Estimates, from a fitted model

Parameter used for InLuErYGe4O14 — ML-estimated total thermal conductivity: 2.49 W/(m K)

W5Eu2N8 (space group Pmn21, no. 31) is associated with an ML-estimated thermal conductivity of 14.3 W/(m K).